Machine-learning estimates for possibly hypothetical materials:

ML-DFT-r2SCAN predicts that cubic CuCr4SnSe8 (copper chromium tin selenide) (space group F-43m) has a plasma frequency of 1.74 eV.
ML-r2SCAN, from the Fermi surface predicts that hexagonal Lu2GeC (space group P63/mmc) has a mean plasma frequency of 4.71 eV.
ML-DFT-r2SCAN predicts that tetragonal Sc2Rh4SnGe3 (scandium rhodium tin germanide) (space group P-4m2) has a plasma frequency of 3.82 eV.
ML-DFT-r2SCAN gives Y2V6In4IrPd11 (space group Amm2) a plasma frequency of 1.86 eV.
ML-DFT-r2SCAN predicts that orthorhombic intermetallic Ta3NiRu2 (space group Cmmm) has a plasma frequency of 3.62 eV.
ML-DFT-r2SCAN predicts that tetragonal intermetallic Zr2PdAl8 (space group P4/mmm) has a plasma frequency of 4.66 eV.
ML-DFT-r2SCAN predicts that tetragonal intermetallic ScAu2Al2 (space group I4/mmm) has a plasma frequency of 5.85 eV.
ML-DFT-r2SCAN predicts that orthorhombic Ca2MgS4Pd3 (space group Cmm2) has a plasma frequency of 2.46 eV.